Machine-learning estimates, not calculations

Task: estimate the ML-predicted r2SCAN+rVV10 result for NdSe(100) with a MoSi2(001) overlayer.
Answer: separation work 1.93 J m⁻²

Task: estimate the ML-predicted r2SCAN+rVV10 result for Pm-3m LaCd(111) on P3121 GeO2(10-10) (remark: this method failed a lab check: work of separation).
Answer: separation work 3.87 J m⁻²

Task: estimate the ML-predicted r2SCAN+rVV10 result for P41212 TeO2(110) on P-3m1 La2O3(0001).
Answer: separation work 0.9 J m⁻²

Q: What does ML-predicted r2SCAN+rVV10 give for R-3m RbTmO2(0001) on Pbca PdSe2(001)?
A: The separation work is 0.45 J m⁻².

Q: What does ML-predicted r2SCAN+rVV10 give for the Y(0001)–NaF(110) (rock salt structure) interface (remark: this method failed a lab check: a work of adhesion's change between two substrates)?
A: The ideal work of separation (W_sep) is 0.87 J m⁻².

Q: What does ML-predicted r2SCAN+rVV10 give for HgIn(10-14) with a Fe3Al2Si4(001) overlayer?
A: The separation work is 2.13 J m⁻².

Q: What does ML-predicted r2SCAN+rVV10 give for ScTaO4(110) with a Bi4Si3O12(110) overlayer?
A: The separation work is 1.28 J m⁻².

Task: estimate the ML-predicted r2SCAN+rVV10 result for PbSe(110) with an YZn(110) overlayer (remark: this method failed a lab check: work of separation).
Answer: separation work 1.58 J m⁻²

Q: What does ML-predicted r2SCAN+rVV10 give for the AgMg(110)–RuO2(100) (rutile structure) interface (remark: this method has passed no lab check, and failed one on pairs that react)?
A: The ideal work of separation (W_sep) is 2.55 J m⁻².

Q: What does ML-predicted r2SCAN+rVV10 give for monoclinic BiVO4(010) with a Co2Si(100) overlayer (remark: this method failed a lab check: work of separation)?
A: The separation work is 1.89 J m⁻².

Task: estimate the ML-predicted r2SCAN+rVV10 result for Im-3m Li(110) on P4/mbm Mo3B2(100).
Answer: separation work 2.59 J m⁻²

Q: What does ML-predicted r2SCAN+rVV10 give for P6/mmm YGa2(11-20) on R-3c AlF3(0001) (remark: this method failed a lab check: work of separation)?
A: The separation work is 0.98 J m⁻².

Q: What does ML-predicted r2SCAN+rVV10 give for the Ca(001)–Zr-ended SrZrO3(010) (orthorhombic perovskite structure) interface (remark: this method failed a lab check: a work of adhesion's change between two substrates)?
A: The ideal work of separation (W_sep) is 1.11 J m⁻².

Q: What does ML-predicted r2SCAN+rVV10 give for Fm-3m CoSi2(111) on Pmn21 TaIrTe4(001)?
A: The separation work is 0.58 J m⁻².

Q: What does ML-predicted r2SCAN+rVV10 give for ZnO(0001)A with a CoAl2O4(111) overlayer?
A: The separation work is 1.71 J m⁻².

Q: What does ML-predicted r2SCAN+rVV10 give for P-31m Ta2N(10-10) on Pm-3m LaZn(110)?
A: The separation work is 3.1 J m⁻².